Surrogate-model predictions

m-ZrO2, interstitial H next to interstitial Li / surrogate HSE06 / stabilization energy of the pair in H_i(-1) + Li_i(+1) → H_i–Li_i(0): 0.53 eV
alpha-Al2O3 (space group R-3c), Fe on Al's site next to interstitial vanadium (V, which isn't a vacancy) / ML-estimated HSE / E_bind for Fe_Al⁰ + vanadium_i⁺¹ → (Fe_Al–vanadium_i)⁺¹ (positive means attraction): 1.76 eV
diamond cubic Si, interstitial C next to interstitial Fe / estimated HSE06 / E_B (neutral): 1.5 eV
h-BN (space group P63/mmc), first-neighbour pair formed by the Cu_B substitutional defect and one Cu atom in place of a host B atom / ML-estimated HSE06 / pair binding energy (Cu_B(0) + Cu_B(+1) → Cu_B–Cu_B(+1)): 1.26 eV
β-Ga2O3 (space group C2/m), Mn interstitial and S substituting for O on neighbouring sites / ML-HSE06 / binding energy (positive if they attract) (S_O(0) + Mn_i(+2) → S_O–Mn_i(+2)): -0.08 eV
β-Si3N4 (space group P63/m), substitutional germanium on the silicon sublattice paired with tin substituting for silicon / surrogate HSE06 / binding energy (Fermi level at the conduction band's bottom): -2 eV
fluorite CeO2, extra, interstitial C atom paired with a Cu interstitial / ML-estimated HSE06 / defect-pair binding energy for C_i(+2) + Cu_i(+1) → C_i–Cu_i(+3): 0.48 eV
wurtzite AlN, As at a site normally held by Al directly beside Ga on the Al sublattice / ML-HSE06 / energy lowering upon pairing, As_Al(-2) + Ga_Al(0) → As_Al–Ga_Al(-2): 0.09 eV
wurtzite GaN, extra, interstitial Ga atom next to an extra, interstitial Mn atom / ML-HSE06 / binding energy of the complex formed via Ga_i(+1) + Mn_i(0) + e⁻ → Ga_i–Mn_i(0): 1.23 eV
anatase TiO2 (space group I41/amd), complex of substitutional Ge on the Ti site and a single Ni interstitial at nearest-neighbour separation / ML-predicted HSE06 / stabilization energy of the pair in Ge_Ti(0) + Ni_i(+2) → Ge_Ti–Ni_i(+2): 0.16 eV
zinc-blende ZnTe, N-on-Te substitution next to the S_Te substitutional defect / surrogate HSE06 / binding energy with the Fermi level at the conduction band's bottom: 0.04 eV
zinc-blende GaAs, nearest-neighbour pair of the Y-on-Ga substitution and a single S atom replacing As / ML-estimated HSE06 / neutral binding energy: 0.33 eV